Surrogate-model predictions for known or invented materials (not simulated directly):

Sc₂O₃ [Cmc2₁], (010) surface plane, from the bulk band edges by ML-r²SCAN => ionisation energy 7.2 eV
BaMnF₄ [Cmc2₁], (010) surface plane, from the bulk band edges by ML-HSE => ionisation energy 6.5 eV
CdSnO3 [R-3], (10-17) surface, from the bulk band edges by ML-r²SCAN => ionisation energy 7.4 eV
Zn4Ga5Al3O16 [Pmma], (001) surface, from the bulk band edges by ML-r²SCAN => ionisation energy 6.8 eV
NaLi2PaS4 [P2/m], (112) surface, from the bulk band edges by ML-HSE => ionisation energy 6.2 eV
Cs₂AgNbS₄ [Fddd], (100) surface plane, from the bulk band edges by ML-r²SCAN => ionisation energy 5.0 eV
Ba₆LaBi₃O₁₂ [I4/mmm], (103) surface plane, from the bulk band edges by ML-HSE => ionisation energy 3.0 eV
BaNiF₄ [Cmc2₁], (110) surface plane, from the bulk band edges by ML-HSE => ionisation energy 7.1 eV